Surrogate-model predictions

- calcium fluoride (CaF<sub>2</sub>) (Fm-3m), vacancy-mediated silicon diffusion on the calcium sublattice, fluorite-type, net charge 0: surrogate r²SCAN migration barrier 2.1 eV
- 3C-SiC (F-43m), Cl on C's site next to a vacancy of Si: surrogate HSE E<sub>bind</sub> (energy cost of separating the pair) for (Cl<sub>C</sub>–V<sub>Si</sub>)<sup>×</sup> from Cl<sub>C</sub><sup>•</sup> + V<sub>Si</sub>′ 5.05 eV
- silicon (Si), (Cl<sub>i</sub>–In<sub>Si</sub>) defect complex: surrogate HSE E<sub>bind</sub> (energy cost of separating the pair) for Fermi level in the middle of the gap 0.73 eV
- θ-aluminum oxide (C2/m), (Sr<sub>Al</sub>–Li<sub>Al</sub>) defect complex: ML-predicted HSE (remark: shallow levels aren't counted) transition level ε(0/−) measured from the VBM 1.56 eV
- β-Si3N4 (P63/m), Ca on Si's site next to P on Si's site: estimated HSE (remark: shallow levels aren't counted) transition level ε(0/−) measured from the VBM 1.34 eV
- β-gallium(III) oxide (C2/m), (P<sub>O</sub>–Li<sub>Ga</sub>) defect complex: surrogate HSE (remark: shallow levels aren't counted) transition level ε(3+/+) measured from the VBM 2.68 eV
- HZO (HfZrO<sub>4</sub>) (Pc), (O<sub>i</sub>–Ga<sub>Zr</sub>) defect complex, ordered alloy: ML-estimated HSE E<sub>bind</sub> (energy cost of separating the pair) for (Ga<sub>Zr</sub>–O<sub>i</sub>)′ from Ga<sub>Zr</sub>′ + O<sub>i</sub><sup>×</sup> 0.42 eV
- aluminum nitride (AlN), (Cd<sub>Al</sub>–Ca<sub>Al</sub>) defect complex: ML-HSE (remark: shallow levels aren't counted) transition level ε(+/0) measured from the VBM 0.44 eV
- 2H-molybdenum disulphide (P6<sub>3</sub>/mmc), vanadium interstitial complexed with a magnesium substitutional on molybdenum: ML-estimated HSE (remark: shallow levels aren't counted) transition level ε(−/2−) measured from the VBM 1.43 eV
- wurtzite ZnO (P63mc), Al on Zn's site next to N on O's site: estimated HSE E<sub>bind</sub> (energy cost of separating the pair) for (Al<sub>Zn</sub>–N<sub>O</sub>)<sup>•</sup> from Al<sub>Zn</sub><sup>•</sup> + N<sub>O</sub><sup>×</sup> 0.03 eV
- germanium (Ge), (N<sub>i</sub>–Sn<sub>Ge</sub>) defect complex: ML-HSE E<sub>bind</sub> (energy cost of separating the pair) for neutral pair from neutral constituents 0.2 eV
- hafnia (HfO<sub>2</sub>) (Pca2<sub>1</sub>), (N<sub>i</sub>–Sc<sub>Hf</sub>) defect complex: surrogate HSE (remark: shallow levels aren't counted) transition level ε(2+/+) measured from the VBM 1.51 eV